Estimates, from a fitted model

For each compound: ML-estimated cell parameter a [Å]; ML-estimated mean atomic volume [Å³]
cubic YSnAg2 (Fm-3m, #225), 6.97 21.2
cubic Al4NiPt (F-43m, #216), 6.085 16.20
cubic Al0.58Fe0.42Ni3 (Pm-3m, #221), 3.525 11.32
hexagonal Dy3Cu3Ga2Pt (P-62m, #189), 6.99 18.48
tetragonal KAgS (P4/nmm, #129), 4.420 24.1
cubic VMn2Sn (Fm-3m, #225), 5.779 14.97
cubic Nb2.86Al1.14 (Pm-3n, #223), 5.629 17.38
R-3c Sr3EuRhS6, 11.03 23.1